Estimated by a model fitted to DFT

ML-estimated HSE run on α-quartz SiO2 [P3221, No. 154], Y-Fe pair (Y_Si–Fe_i) (remark: shallow levels aren't counted) finished: charge-state transition level (0/−1) referenced to the VBM = 5.47 eV
surrogate HSE run on sapphire (Al2O3), Ga-Nb pair (Ga_Al–Nb_Al) (remark: shallow levels aren't counted) finished: charge-state transition level (−2/−3) referenced to the VBM = 7.88 eV